ML-rev-vdW-DF2 predicts that hexagonal LaS₃ (P6̄m2, hexagonal) has a ΔH_f of -1.38 eV atom⁻¹.
ML-r²SCAN+U gives orthorhombic Ba₂SrMn₃ZnCrO₁₂ (Pbam, orthorhombic) a ΔH_f of -2.41 eV atom⁻¹.
ML-r²SCAN gives orthorhombic Sc₇Ir₂Sn₂ (Imm2, orthorhombic) a ΔH_f of -0.76 eV atom⁻¹.
ML-r²SCAN+rVV10 predicts that orthorhombic MnZrSe₃ (Fddd, orthorhombic) has a ΔH_f of -1.29 eV atom⁻¹.
ML-r²SCAN gives rhombohedral Si₁₉Se₈ (R3c, rhombohedral) a ΔH_f of -0.13 eV atom⁻¹.
ML-r²SCAN+rVV10 predicts that orthorhombic Zr₆MoWN₁₂ (Iba2, orthorhombic) has a ΔH_f of -1.44 eV atom⁻¹.
ML-r²SCAN predicts that hexagonal Mg₄Pt₃Ga₃ (P6₃/mmc, hexagonal) has a ΔH_f of -0.72 eV atom⁻¹.
ML-r²SCAN+rVV10 predicts that hexagonal TaReSb (P6̄2m, hexagonal) has a ΔH_f of 0.09 eV atom⁻¹.
ML-r²SCAN gives tetragonal HfTi₂GeN (P4/mmm, tetragonal) a ΔH_f of -1.08 eV atom⁻¹.
ML-r²SCAN+rVV10 gives orthorhombic Cs₃Tm₄Zr₂InS₁₃ (Pnma, orthorhombic) a ΔH_f of -1.98 eV atom⁻¹.
ML-r²SCAN+U gives LiCuV2O6 (R3) a ΔH_f of -2.10 eV atom⁻¹.
ML-r²SCAN predicts that monoclinic Li₂MgSi₁₅Ge₂ (P2₁/c, monoclinic) has a ΔH_f of -0.06 eV atom⁻¹.
ML-r²SCAN predicts that tetragonal HfZrNbPd (P4mm, tetragonal) has a ΔH_f of -0.34 eV atom⁻¹.
ML-r²SCAN+rVV10 gives RhCu3H6 (Im-3m) a ΔH_f of 0.09 eV atom⁻¹.
ML-r²SCAN predicts that tetragonal WFe₄Ir₅ (P4/mmm, tetragonal) has a ΔH_f of -0.18 eV atom⁻¹.
ML-r²SCAN+rVV10 gives orthorhombic ordered CdTe₀.₇₅S₀.₂₅ (Pmn2₁, orthorhombic) a ΔH_f of -0.57 eV atom⁻¹.